Learned estimates of DFT results for materials that may not exist (not calculations):

Calculations on As1 Ba1 La1 (space group P4/nmm) with ML-r²SCAN+rVV10 yield a lowest plasma frequency ωp of 1.32 eV. Calculations on Ga2 Rh2 Y1 (space group I4/mmm) with ML-DFT (r2SCAN) yield a lowest plasma frequency ωp of 4.35 eV. With ML-DFT (r2SCAN), we obtain for Cu1 Gd2 O2 (space group I4/mmm) a lowest plasma frequency ωp of 0.61 eV. Calculations on Al1 Au1 Hf4 P2 (space group Pm) with ML-DFT (r2SCAN) yield a lowest plasma frequency ωp of 2.09 eV. Calculations on Ti2Ge (space group I4/mcm) with ML-DFT (r2SCAN) yield a lowest plasma frequency ωp of 2.43 eV. With ML-DFT (r2SCAN), we obtain for SrZnSi (space group P63/mmc) a lowest plasma frequency ωp of 1.02 eV. Calculations on Sc2ZrAg6 (space group P6/mmm) with ML-DFT (r2SCAN) yield a lowest plasma frequency ωp of 3.61 eV. Calculations on ScAg8Co4 (space group I4/mmm) with ML-DFT (r2SCAN) yield a lowest plasma frequency ωp of 3.97 eV. With ML-DFT (r2SCAN), we obtain for Fe2 Si1 Te1 (space group Pmc21) a lowest plasma frequency ωp of 1.10 eV. With ML-DFT (r2SCAN), we obtain for Ge4 Si2 Th3 (space group C2/m) a lowest plasma frequency ωp of 3.39 eV. With ML-DFT (r2SCAN), we obtain for SrPd3CuB (space group P6/mmm) a lowest plasma frequency ωp of 2.92 eV. With ML-DFT (r2SCAN), we obtain for Ba2 Ge3 Hg1 Mg4 (space group P-4m2) a lowest plasma frequency ωp of 0.70 eV. Calculations on Mg2 Pt2 Sn1 (space group I4/mmm) with ML-DFT (r2SCAN) yield a lowest plasma frequency ωp of 5.42 eV. With ML-DFT (r2SCAN), we obtain for IrNb3S6 (space group P6322) a lowest plasma frequency ωp of 1.20 eV. Calculations on In1 Sc1 Sn1 (space group P21/c) with ML-DFT (r2SCAN) yield a lowest plasma frequency ωp of 2.71 eV. Calculations on Ba4Zn3In5 (space group Pm) with ML-DFT (r2SCAN) yield a lowest plasma frequency ωp of 1.72 eV. With ML-DFT (r2SCAN), we obtain for Co1 Nb1 Ti4 (space group P4/mmm) a lowest plasma frequency ωp of 2.60 eV. Calculations on Al1 Mn1 Ni4 (space group Cmmm) with ML-DFT (r2SCAN) yield a lowest plasma frequency ωp of 4.52 eV. Calculations on Ir3 P2 Pt2 (space group Cmmm) with ML-r²SCAN+rVV10 yield a lowest plasma frequency ωp of 3.91 eV. With ML-DFT (r2SCAN), we obtain for CaV2Rh3 (space group P4/mmm) a lowest plasma frequency ωp of 2.00 eV. Calculations on Y3Ni2PtIn3 (space group P-62m) with ML-DFT (r2SCAN) yield a lowest plasma frequency ωp of 3.11 eV. Calculations on Ag4 Ca2 Hf3 Mg1 (space group P-4m2) with ML-DFT (r2SCAN) yield a lowest plasma frequency ωp of 2.01 eV. Calculations on Ni1 O6 Ru1 Yb2 (space group P-6m2) with ML-r²SCAN+U yield a lowest plasma frequency ωp of 0.21 eV. With ML-DFT (r2SCAN), we obtain for Mg17 Nd2 (space group P6/mmm) a lowest plasma frequency ωp of 3.05 eV. With ML-DFT (r2SCAN), we obtain for Cr9 In3 Ir2 (space group Immm) a lowest plasma frequency ωp of 1.33 eV. With ML-DFT (r2SCAN), we obtain for Ca3 La1 Ni32 Si2 (space group P4/nmm) a lowest plasma frequency ωp of 2.35 eV. With ML-DFT (r2SCAN), we obtain for BaY7Ga4Si12Ir16 (space group P-4m2) a lowest plasma frequency ωp of 1.73 eV. With ML-DFT (r2SCAN), we obtain for Ca7 Co2 Ga2 (space group Cmmm) a lowest plasma frequency ωp of 1.34 eV. Calculations on Co1 Cu2 Sr1 (space group R-3m) with ML-DFT (r2SCAN) yield a lowest plasma frequency ωp of 1.86 eV. With ML-DFT (r2SCAN), we obtain for Al2 Ir1 Ti8 (space group Immm) a lowest plasma frequency ωp of 1.45 eV. With ML-DFT (r2SCAN), we obtain for Cu3Mg2Al2 (space group C2/m) a lowest plasma frequency ωp of 5.72 eV. With ML-DFT (r2SCAN), we obtain for Ca1 Mg5 Rh2 (space group Immm) a lowest plasma frequency ωp of 4.39 eV.